Predictions of a model fitted to DFT (not calculations)

Within ML-r2SCAN meta-GGA, TiFe3Ge2 (space group P6/mmm) is found to have an intraband plasma frequency of 1.66 eV. The (111) facet of rubidium gallium sulfide RbGaS₂ (space group C2/c) was studied in ML-r²SCAN+rVV10, where its E_surf equals 0.37 J m⁻². Ca on Ac's site in AcPO4 (space group I41/amd) (in the growth that favours it most) was studied in ML-r²SCAN with HSE06 band edges (remark: further charges may be stable), where its defect formation energy at mid-gap equals -0.89 eV. Cs4Nb2OS10 (space group Pca21) was studied in ML-r²SCAN+rVV10, where its m_h equals 10.1 m_e. SrTaO₂N (space group Pmc2₁) was studied in ML-HSE06, on the structure from r²SCAN, where its high-frequency dielectric constant equals 5.59. Within ML-r2SCAN meta-GGA, (ZrO₂)₀.₆₈(ZnO)₀.₃₂ glass (remark: a learned potential made the glass) is found to have a low-frequency dielectric constant of 21.7. La₀.₄₅Sc₀.₂₉Si₀.₂₆O₀.₉₉₂N₀.₄₂₅ glass was studied in an ML model of a learned potential, where its dens. equals 4.92 g/cm3. Within ML-r2SCAN meta-GGA, Ba₃GeO₄ (space group P4̄) (at 300 K) is found to have a k_L (no isotope scattering) of 1.06 W/(m·K). Within ML-r²SCAN with HSE06 band edges, an interstitial H atom in lanthanum molybdenum selenide La₂Mo₃Se₁₂ (space group P2₁/c) (in the growth that favours it most) (remark: further charges may be stable) is found to have a defect formation energy at mid-gap of 1.28 eV. The (100) surface of YMnTe3 (space group P21/m) was studied in ML-r²SCAN+rVV10, where its work function φ equals 5.35 eV. Within ML-HSE06 hybrid DFT, K₂AlOHF₅ (space group P2) is found to have a predicted VBM–CBM gap of 7.23 eV. Within ML-r²SCAN+rVV10 with HSE06 band edges, the Nb₂O₅ (111)/CoAl (110) interface is found to have an electron barrier height of 0.44 eV. Within ML-r2SCAN meta-GGA, (SnO₂)₀.₅₁₁(ZnO)₀.₃₇₂(In₂O₃)₀.₀₆₄(ZrO₂)₀.₀₅₃ glass (remark: a learned potential made the glass) is found to have a low-frequency dielectric constant of 15.3. Al on Sn's site in Ba6SnNb4O18 (space group R-3m) (in the growth that favours it most) was studied in ML-r²SCAN with HSE06 band edges (remark: further charges may be stable), where its defect formation energy at mid-gap equals -0.01 eV. 71.8TiO2·24.4La2O3·3.8Ta2O5 glass was studied in ML-r2SCAN meta-GGA (remark: a learned potential made the glass), where its formation energy per atom (ΔE_f) equals -3.16 eV atom⁻¹. intermetallic Ti₄WRh₅ (space group P4/mmm) was studied in ML-r2SCAN meta-GGA, where its formation energy per atom equals -0.68 eV atom⁻¹. Mn4Zr3O10 (space group I4/mmm) was studied in ML-HSE06 hybrid DFT, where its high-frequency dielectric constant equals 4.29. The (10-1) surface of KCrP2Se7 (space group C2) (from the bulk band edges) was studied in ML-r²SCAN+rVV10, where its E_vac − E_VBM equals 5.65 eV. La4GaPS2 (space group P2/m) was studied in ML-r²SCAN+rVV10, where its intraband plasma frequency equals 2.18 eV. The (101̄) facet of magnesium gold tin sulfide MgAu₂SnS₄ (space group P2) was studied in ML-r2SCAN meta-GGA, where its E_surf equals 0.31 J m⁻². ScSiTe (space group I4/mmm) was studied in ML-r²SCAN+rVV10, where its intraband plasma frequency equals 4.58 eV. intermetallic LaRhZn (space group P6̄2m) was studied in ML-r2SCAN meta-GGA, where its predicted VBM–CBM gap equals 0.00 eV. Within ML-r2SCAN meta-GGA, NdOF (space group P6̄2m) (at 300 K) is found to have a k_L (no isotope scattering) of 5.3 W/(m·K). Within ML-r2SCAN meta-GGA, a (111)-oriented intermetallic Mo₃Bi surface (space group Pm3̄n) is found to have a work function φ of 4.07 eV.